Crystal, Space group, Functional, ρ [g/cm^3]
Ag₅Ni₂La₄, #10, ML-r2SCAN meta-GGA, 7.68